Machine-learning estimates, not calculations

We ran ML-predicted HSE06 on Ca on the In sublattice as a nearest neighbour of Al occupying one In site in bixbyite In2O3 and found that its pair binding energy at total charge -1 is 0.06 eV. When As_i with charge -1 in SiC (P63mc) (4H) is calculated with ML-predicted r2SCAN, the activation energy for migration is 1.66 eV.